AlPbPO₄ (space group Pnma)
functional: ML-HSE06
refraction index: 1.94

La₁₁B₁₁H₄₂O₂ (space group P6₃/mmc)
functional: ML-r²SCAN+rVV10 shifted to the HSE06 gap
n(0): 2.41

ErPdMo (space group R3̄m)
functional: ML-r2SCAN
interband ε2 at 3 eV: 15.5

Ba₈Tb₇SmPd₈ (space group P6̄2m)
functional: ML-r2SCAN
interband ε2 at 0.5 eV: 64

interface of In₀.₇₅Ga₀.₂₅As with GaAs, strained to InP (001)
functional: ML-HSE06 with spin–orbit coupling
predicted Eg(GaAs): 0.65 eV

Y₄Hf₃Al₂S₁₂ (space group P2₁)
functional: ML-r²SCAN+rVV10
stiffness coefficient c44: 40.8 GPa

Ba₄In₃SnMo₄F₂₄ (space group P1̄)
functional: ML-r²SCAN+U
predicted minimum direct band gap: 2.39 eV

Ba2CaAg3Ge4 (space group P-4m2)
functional: ML-r²SCAN+rVV10
λ × ρ0: 21.6 ×10⁻¹⁶ Ω m²

La₃Pt₄Al₇ (space group C2/m)
functional: ML-r2SCAN
Pugh ratio (K/G): 2.62

SeCr4Rh8 (space group I4/mmm)
functional: ML-r2SCAN
Debye temp.: 431 K

Al16Fe8CuAg7C8 (space group P4/mmm)
functional: ML-r2SCAN
K: 146 GPa

AlPt₃Sn₂Te₆ (space group P3̄m1)
functional: ML-r²SCAN+rVV10
best-axis ρλ: 33.4 ×10⁻¹⁶ Ω m²